Surrogate-model predictions

- HfO2, N interstitial carrying total charge +3, monoclinic: estimated r2SCAN energy barrier for diffusion (excluding formation) 1.94 eV
- 4H-SiC, extra Ni atom between lattice sites immediately neighbouring interstitial O: ML-estimated HSE06 (remark: shallow levels aren't counted) transition level above valence band (0/-2) 2.72 eV